ML estimates for materials that may not exist (not simulated directly).

- ScHfPt6 (space group Fm-3m): ML-r2SCAN meta-GGA free-carrier plasma frequency 4.20 eV
- HfPd3 on SiGe(001): ML-r2SCAN with HSE06 band edges (remark: this method failed a lab check) Schottky barrier height for electrons 0.70 eV